Li3Sr2Bi (R-3m) / ML-r2SCAN+rVV10 / shear modulus G: 12.1 GPa
intermetallic NaNb4In (P4/nmm) / ML-r2SCAN / shear modulus G: 23.3 GPa
intermetallic Y2Co3Al14 (P63/mmc) / ML-PBEsol / shear modulus G: 70 GPa
CoNi2Cr (R-3m) / ML-r2SCAN / shear modulus G: 93 GPa